Neural-network predictions (not simulated directly):

ML-hybrid DFT (HSE06) gives ordered Ga0.2Al0.8Sb in Cmc21, #36 a predicted band-gap energy of 1.53 eV. ML-G0W0 with spin-orbit coupling gives CdSbTe2Cl in C2/m a predicted band-gap energy of 1.22 eV. ML-hybrid DFT (HSE06) gives ordered Al1.5In1.5AsSe2S in Cm, #8 a predicted band-gap energy of 1.85 eV. ML-hybrid DFT (HSE06) gives IrRe8Ce8Ca7H48 in F-43m, #216 a predicted band-gap energy of 0.52 eV. ML-hybrid DFT (HSE06) gives the calcium lead zirconium oxide Ca2PbZrO6 in P21/c, #14 a predicted band-gap energy of 3.82 eV. ML-hybrid DFT (HSE06) predicts that Zr2AlAsO8 in C222, #21 has a predicted band-gap energy of 4.55 eV. ML-DD-r2SCANH with spin-orbit coupling gives ordered UOI0.5Br0.5 in P4mm, #99 a predicted band-gap energy of 1.97 eV. ML-HSE06+D3 predicts that Sn2Cu2HI3 in P3m1, #156 has a predicted band-gap energy of 1.09 eV.